# ML estimates for possibly hypothetical materials

ML-r²SCAN run on Na5Lu4Ge4O16F (I-4) finished: elastic shear modulus = 52 GPa
ML-r2SCAN with HSE06's shift run on amorphous Si69Nb18B13 oxynitride with 55% N (remark: a learned potential made the glass; this method failed a lab check) finished: estimated Tauc gap = 3.38 eV